crystal & space group & functional & plasma frequency [eV] \\
\hline
Ti$_{9}$Co$_{18}$B$_{9}$MoPt$_{2}$ & I$\bar{4}$, No. 82 & ML-r²SCAN & 1.65 \\